Estimates, from a fitted model

# ML-estimated melting point [K]; ML-estimated enthalpy of formation ΔH_f [eV atom⁻¹]; ML-estimated Debye characteristic temperature [K]; ML-estimated thermal conductivity [W/(m K)]
HgSb2Cl8: 437, -0.9, 146, 0.463
Li2ZnGeTe4: 907, -0.59, 188, 2.25
CsReTe4: 967, -0.34, 110, 1.11
K3AgTeS9: 732, -0.59, 198, 0.63
Sr2FeHgH8: 908, -0.37, 308, 1.37
Cu2NCl: 762, 0.01, 217, 2.27
Cs0.5Rb1.5: 326, -0.02, 50.4, 29.6
CsAu2H3: 548, -0.10, 117, 1.44
GdSi2 [Fd-3m]: 1707, -0.60, 338, 20.7
Rb2LiSb: 902, -0.53, 154, 1.14
Na2Hf3OF12: 1208, -3.9, 325, 1.91
CsAlTe2: 1067, -1.0, 115, 1.03
Mo3Se7F4: 718, -1.1, 185, 2.16
C18H10F3CsO6P4: 564, -0.49, 246, 2.21
In2Sn3Se2: 752, -0.35, 190, 1.26
O7Ta2V: 1869, -2.8, 401, 3.04